Machine-learning estimates, not calculations

compound  method  remark  ideal work of separation [J/m²]
P42/nmc Nb4O5(100) on P42/mnm MgSb2O6(001)  ML-predicted r2SCAN+rVV10  this method failed a lab check: work of separation  5.57
I41/amd Sn(100) on Fm-3m PbS(100)  ML-predicted r2SCAN+rVV10  this method failed a lab check: work of separation  0.53
K3OI(100) [Pm-3m] with a SrIn2P2(0001) [P6_3/mmc] overlayer  ML-predicted r2SCAN+rVV10  -  1.35
ScAlN2(100) [Pmc2_1] [wurtzite (11-20)] with a Nb2C(100) [Pnma] overlayer  ML-predicted r2SCAN+rVV10  this method failed a lab check: work of separation  2.5
BaHI(001) [P4/nmm] with a TaMoN(001) [P4/nmm] overlayer  ML-predicted r2SCAN+rVV10  this method failed a lab check: work of separation  0.38
Ca3BiN(110) [Pm-3m] with a LaBi(100) [Fm-3m] overlayer  ML-predicted r2SCAN+rVV10  this method failed a lab check: work of separation  0.62
Na2S(110) [Fm-3m] with a Sc5Ge3(10-10) [P6_3/mcm] overlayer  ML-predicted r2SCAN+rVV10  this method failed a lab check: work of separation  1.22
Si2CN4(100) [Aea2] with a CuGaTe2(110) [I-42d] overlayer  ML-predicted r2SCAN+rVV10  -  0.58
Pb(001)/MgTiO3(10−14) (ilmenite type) stack  ML-predicted r2SCAN+rVV10  this method failed a lab check: a work of adhesion's change between two substrates  0.41
ThO2(111) [Fm-3m] with a Zr5Te6(10-10) [P-3m1] overlayer  ML-predicted r2SCAN+rVV10  this method failed a lab check: work of separation  0.83
LaBi(100) [Fm-3m] with a Nb2Se3(10-1) [P2_1/m] overlayer  ML-predicted r2SCAN+rVV10  -  0.71
Pm-3m TaIr3(110) on P63/mmc WSe2(0001)  ML-predicted r2SCAN+rVV10  this method failed a lab check: work of separation  1.5
AlPO4(10-10) [P3_121] with a ZnPtF6(01-12) [R-3] overlayer  ML-predicted r2SCAN+rVV10  -  1.05
CoGe(110) [C2/m] with a Pt2Si(101) [I4/mmm] overlayer  ML-predicted r2SCAN+rVV10  -  2.86
Co(0001)/ZrN(110) (rock salt type) stack  ML-predicted r2SCAN+rVV10  this method has passed no lab check, and failed one on pairs that react  3.39
I4/mmm ZrH2(101) on Fm-3m InTe(100)  ML-predicted r2SCAN+rVV10  -  1.03
P63/mmc Mo2GaC(0001) on Pnma BaH2(001)  ML-predicted r2SCAN+rVV10  this method failed a lab check: work of separation  1.98
P63mc AlN(10-10) on Pnma GaO2H(100)  ML-predicted r2SCAN+rVV10  -  1.57
Te4O9(0001) [R-3] with a ZrB2(10-11) [P6/mmm] overlayer  ML-predicted r2SCAN+rVV10  this method failed a lab check: work of separation  2.45
V2AlC(0001) [P6_3/mmc] with a WB2(10-12) [P6_3/mmc] overlayer  ML-predicted r2SCAN+rVV10  -  5.21
AlN(10-10) [P6_3mc] with a Bi(0001) [R-3m] overlayer  ML-predicted r2SCAN+rVV10  this method failed a lab check: work of separation  0.58
Sr2TiO4(110) [I4/mmm] with a Sn(110) [I4_1/amd] overlayer  ML-predicted r2SCAN+rVV10  this method failed a lab check: work of separation  0.63
Y4C5(100) [Pbam] with a HfIr3(110) [Pm-3m] overlayer  ML-predicted r2SCAN+rVV10  -  3.37
YMg(111) [Pm-3m] with a LaPt2(111) [Fd-3m] overlayer  ML-predicted r2SCAN+rVV10  -  3.14